# Output of a DFT surrogate for known or invented materials (not simulated directly)

ML-r²SCAN+rVV10 predicts that SrCaSnSb<sub>2</sub> (Cmc2<sub>1</sub>) (calculated at 300 K) has a phonon thermal conductivity of the isotopically pure crystal of 0.8 W/m·K.
ML-r2SCAN predicts that Tl<sub>8</sub>P<sub>7</sub>N (P-1) has a r2SCAN-BTE orientationally averaged lattice thermal conductivity at 300 K in the isotopically pure limit of 0.6 W/m·K.
ML-r2SCAN predicts that Ba<sub>3</sub>Zn<sub>2</sub>O<sub>5</sub> (C2) (calculated at 300 K) has a phonon thermal conductivity of the isotopically pure crystal of 1.5 W/m·K.
ML-r2SCAN gives Au<sub>3</sub>NbTeS<sub>3</sub> (R3m) (calculated at 300 K) a phonon thermal conductivity of the isotopically pure crystal of 1.3 W/m·K.
ML-r²SCAN+U predicts that BaMn(SO4)2 (P-1) (at 300 K) has a phonon thermal conductivity of the isotopically pure crystal of 1.2 W/m·K.
ML-r²SCAN+U predicts that FeHf(BO<sub>3</sub>)<sub>2</sub> (P-1) (calculated at 300 K) has a phonon thermal conductivity of the isotopically pure crystal of 7 W/m·K.
ML-r2SCAN predicts that Ga<sub>4</sub>TiS<sub>8</sub> (P2<sub>1</sub>/m) (calculated at 300 K) has a phonon thermal conductivity of the isotopically pure crystal of 2.7 W/m·K.
ML-r²SCAN+rVV10 gives ordered In<sub>0.2</sub>Ga<sub>0.8</sub>As (Imm2) a r2SCAN-BTE orientationally averaged lattice thermal conductivity at 300 K in the isotopically pure limit of 21 W/m·K.
ML-r²SCAN+rVV10 gives SrMg3Te4 (P3m1) a r2SCAN-BTE orientationally averaged lattice thermal conductivity at 300 K in the isotopically pure limit of 4 W/m·K.
ML-r2SCAN predicts that YAlSi3N6 (C2/m) (temperature: 300) has a r2SCAN-BTE orientationally averaged lattice thermal conductivity at 300 K in the isotopically pure limit of 15 W/m·K.
ML-r2SCAN gives pyrochlore Nd<sub>2</sub>Hf<sub>2</sub>O<sub>7</sub> (calculated at 300 K) a phonon thermal conductivity of the isotopically pure crystal of 2.0 W/m·K.
ML-r2SCAN gives Cu<sub>3</sub>(SeH)<sub>2</sub>F<sub>4</sub> (P2<sub>1</sub>/c) (calculated at 300 K) a phonon thermal conductivity of the isotopically pure crystal of 1.4 W/m·K.